Estimated by a model fitted to DFT

crystal  symmetry  system  method  migration barrier [eV]
ZrO2  P21/c  Fe migration by the interstitial mechanism, monoclinic, charge +1  surrogate r2SCAN  2.77